Estimated by a model fitted to DFT

Pt2Si (100) (I4/mmm)/V3Ge (110) (Pm-3n) / ML-estimated r²SCAN+rVV10 / interfacial work of separation: 4.66 J/m^2
TiB2 (10-12) (P6/mmm)/WB2 (0001) (P63/mmc) / ML-estimated r²SCAN+rVV10 / interfacial work of separation: 5.22 J/m^2
La (0001) (P63/mmc)/NbPd3 (001) (I4/mmm) / ML-estimated r²SCAN+rVV10 / interfacial work of separation: 3.04 J/m^2
LaRh2 (111) (Fd-3m)/Pd (100) (Fm-3m) / ML-estimated r²SCAN+rVV10 / interfacial work of separation: 3.48 J/m^2
Ru2Si (010) (Pnma)/PdS (110) (P42/m) / ML-estimated r²SCAN+rVV10 (remark: this method failed a lab check: work of separation) / interfacial work of separation: 2.23 J/m^2
Sc2O2S (0001) (P63/mmc)/FeAs2 (001) (Pnnm) / ML-estimated r²SCAN+rVV10 / interfacial work of separation: 0.85 J/m^2
PtSn2 (110) (Fm-3m)/InTe (100) (Fm-3m) / ML-estimated r²SCAN+rVV10 / interfacial work of separation: 0.73 J/m^2
Fm-3m Ag(100) on Pnma YAlO3(100) / ML-estimated r²SCAN+rVV10 (remark: this method failed a lab check: work of separation) / interfacial work of separation: 0.97 J/m^2
CoSi2 (111) (Fm-3m)/TiSi2 (010) (Cmcm) / ML-estimated r²SCAN+rVV10 / interfacial work of separation: 3.04 J/m^2
Li (110) coating on MgB-ended MgB2 (10−14) / ML-estimated r²SCAN+rVV10 (remark: this method has passed no lab check, and failed one on pairs that react) / interfacial work of separation: 2.02 J/m^2
P-3m1 SrMg2As2(0001) on F-43m SiGe(110) / ML-estimated r²SCAN+rVV10 / interfacial work of separation: 0.97 J/m^2
ScNi2 (111) (Fd-3m)/Fe2B (101) (I4/mcm) / ML-estimated r²SCAN+rVV10 / interfacial work of separation: 3.92 J/m^2
ScAs (100) (Fm-3m)/TaN (10-10) (P-6m2) / ML-estimated r²SCAN+rVV10 / interfacial work of separation: 0.95 J/m^2
NbTe4 (100) (P4/mcc)/CaO (100) (Fm-3m) / ML-estimated r²SCAN+rVV10 (remark: this method failed a lab check: work of separation) / interfacial work of separation: 0.43 J/m^2
P63/mmc Nb2AlC(0001) on Pnma ZrGe(001) / ML-estimated r²SCAN+rVV10 / interfacial work of separation: 3.91 J/m^2
Cd (0001) coating on NiSi (210) / ML-estimated r²SCAN+rVV10 (remark: this method has passed no lab check, and failed one on pairs that react) / interfacial work of separation: 1.83 J/m^2